Machine-learning estimates, not calculations

Task: estimate the ML-HSE06 result for the nitrogen–scandium complex (N_O–Sc_Ga) in β-Ga2O3.
Answer: Eb (N_O^{0} + Sc_Ga^{0} ⇌ (N_O–Sc_Ga)^{0}, positive if bound) -0.35 eV

Q: What does ML-predicted HSE06 give for Be on Hf's site next to F on O's site in monoclinic HfO2 (space group P21/c)?
A: The Eb (neutral pair from neutral constituents, positive if bound) is 4.92 eV.